Output of a DFT surrogate (not simulated directly).

When Tc(101̄1) (P6₃/mmc) on a Na₃Sb(0001) (P6₃/mmc) substrate is calculated with ML-r2SCAN+rVV10 with HSE06 band edges (remark: this method failed a lab check), the electron barrier is -0.45 eV.

When Mo(110) (Im3̄m) on a La₂Zr₂O₇(110) (Fd3̄m) substrate is calculated with ML-r2SCAN+rVV10 with HSE06 band edges (remark: this method failed a lab check), the electron barrier is 1.74 eV.

When Pt(111) (Fm3̄m) on a GeTe(100) (Fm3̄m) substrate is calculated with ML-r2SCAN+rVV10 with HSE06 band edges (remark: this method failed a lab check), the electron barrier is 0.40 eV.

We ran ML-r2SCAN+rVV10 with HSE06 band edges on Fm-3m ScAs(100) on Pnma YAlO3(110), fit 2 (remark: this method failed a lab check) and found that its electron barrier is 3.03 eV.

We ran ML-r2SCAN+rVV10 with HSE06 band edges on LaRh₂(110) (Fd3̄m) on a Li₂S(110) (Fm3̄m) substrate, lattice match 2 (remark: this method failed a lab check) and found that its electron barrier is 1.46 eV.

We ran ML-r2SCAN+rVV10 with HSE06 band edges on Fm-3m TiN(100) on R-3m Ba3P2O8(0001) (remark: this method failed a lab check) and found that its electron barrier is 2.87 eV.

We ran ML-r2SCAN+rVV10 with HSE06 band edges on SrRuO₃(010) (Pnma) on a MnS(100) (Fm3̄m) substrate (remark: this method failed a lab check) and found that its electron barrier is 2.06 eV.

When Ti₃AlC(111) (Pm3̄m) on a Rb₂PbCl₆(100) (Fm3̄m) substrate is calculated with ML-r2SCAN+rVV10 with HSE06 band edges (remark: this method failed a lab check), the electron barrier is 0.35 eV.

When Cr₂AlC(0001) (P6₃/mmc) on a Ca₃PN(110) (Pm3̄m) substrate is calculated with ML-r2SCAN+rVV10 with HSE06 band edges (remark: this method failed a lab check), the electron barrier is 1.49 eV.

We ran ML-r2SCAN+rVV10 with HSE06 band edges on LaB₆(111) (Pm3̄m) on an AgGaSe₂(110) (I4̄2d) substrate (remark: this method failed a lab check) and found that its electron barrier is 0.19 eV.

When P4/nmm ZrSiS(001) on P-3m1 La2O3(0001) is calculated with ML-r2SCAN+rVV10 with HSE06 band edges (remark: this method failed a lab check), the electron barrier is 3.16 eV.

We ran ML-r2SCAN+rVV10 with HSE06 band edges on I4/mcm W5Si3(110) on P-3m1 La2O2Se(01-11) (remark: this method failed a lab check) and found that its electron barrier is 1.10 eV.

When TiAl(110) (P4/mmm) on an InGaSb₂(001) (P4̄m2) [zincblende (100)] substrate is calculated with ML-r2SCAN+rVV10 with HSE06 band edges (remark: this method failed a lab check), the electron barrier is 0.13 eV.

When Fm-3m PtSn2(110) on Fddd Sc2O3(001) is calculated with ML-r2SCAN+rVV10 with HSE06 band edges (remark: this method failed a lab check), the electron barrier is 1.94 eV.

When PtSn(101̄1) (P6₃/mmc) on an As₂Te₃(001) (C2/m) substrate is calculated with ML-r2SCAN+rVV10 with HSE06 band edges (remark: this method failed a lab check), the electron barrier is 0.23 eV.

We ran ML-r2SCAN+rVV10 with HSE06 band edges on Tm(0001) (P6₃/mmc) on a Cu₂HgSiSe₄(010) (Pmn2₁) substrate (remark: this method failed a lab check; 4f levels left out) and found that its electron barrier is 0.25 eV.

When Fm-3m Co2FeAl(111) on P21/c NdS2(100) is calculated with ML-r2SCAN+rVV10 with HSE06 band edges (remark: this method failed a lab check; 4f levels left out), the electron barrier is -0.33 eV.

When V₈N(110) (P4₂/mnm) on a CaGa₂As₂(101̄4) (R3̄m) substrate is calculated with ML-r2SCAN+rVV10 with HSE06 band edges (remark: this method failed a lab check), the electron barrier is 0.66 eV.

When YZn(110) (Pm3̄m) on a HgF₂(110) (Fm3̄m) substrate is calculated with ML-r2SCAN+rVV10 with HSE06 band edges (remark: this method failed a lab check), the electron barrier is -0.29 eV.

We ran ML-r2SCAN+rVV10 with HSE06 band edges on Ag(110) (Fm3̄m) on a GaP(110) (F4̄3m) substrate (remark: this method failed a lab check) and found that its electron barrier is 1.37 eV.

We ran ML-r2SCAN+rVV10 with HSE06 band edges on Ru₇B₃(112̄0) (P6₃mc) on a HfSiO₄(101) (I4₁/amd) substrate (remark: this method failed a lab check) and found that its electron barrier is 3.74 eV.

We ran ML-r2SCAN+rVV10 with HSE06 band edges on P63/mmc TaS2(0001) on P-3m1 Nd2O2Se(0001) (remark: this method failed a lab check; 4f levels left out) and found that its electron barrier is 2.98 eV.

When Pm-3m AuZn(110) on I4/mmm Sr4As2O(001) is calculated with ML-r2SCAN+rVV10 with HSE06 band edges (remark: this method failed a lab check), the electron barrier is 0.71 eV.

When Ti(101̄0) (P6₃/mmc) on a LiZnP(110) (F4̄3m) substrate is calculated with ML-r2SCAN+rVV10 with HSE06 band edges (remark: this method failed a lab check), the electron barrier is 0.73 eV.

We ran ML-r2SCAN+rVV10 with HSE06 band edges on YAg(100) (Pm3̄m) on a Sr₂NBr(101̄4) (R3̄m) substrate (remark: this method failed a lab check) and found that its electron barrier is 0.68 eV.

We ran ML-r2SCAN+rVV10 with HSE06 band edges on Fm-3m Cu(111) on F-43m AlSb(110) (remark: this method failed a lab check) and found that its electron barrier is 0.86 eV.

When LaPt₂(110) (Fd3̄m) on a TlBiTe₂(101̄4) (R3̄m) substrate is calculated with ML-r2SCAN+rVV10 with HSE06 band edges (remark: this method failed a lab check), the electron barrier is -0.25 eV.

When Pm-3n Nb3Sn(100) on P-3m1 Mg3Sb2(10-11) is calculated with ML-r2SCAN+rVV10 with HSE06 band edges (remark: this method failed a lab check), the electron barrier is 0.09 eV.

We ran ML-r2SCAN+rVV10 with HSE06 band edges on TaSb₂(001) (C2/m) on a SrF₂(111) (Fm3̄m) substrate (remark: this method failed a lab check) and found that its electron barrier is 2.15 eV.

We ran ML-r2SCAN+rVV10 with HSE06 band edges on LaSn₃(111) (Pm3̄m) on a CeO₂(111) (Fm3̄m) substrate (remark: this method failed a lab check) and found that its electron barrier is 0.75 eV.

When Ti(0001) (P6₃/mmc) on a ZrO₂(111) (Fm3̄m) substrate, lattice match 2 is calculated with ML-r2SCAN+rVV10 with HSE06 band edges (remark: this method failed a lab check), the electron barrier is 0.76 eV.

When Al(111) (Fm3̄m) on a Ca₃WO₆(101̄) (P2₁/c) substrate is calculated with ML-r2SCAN+rVV10 with HSE06 band edges (remark: this method failed a lab check), the electron barrier is 0.36 eV.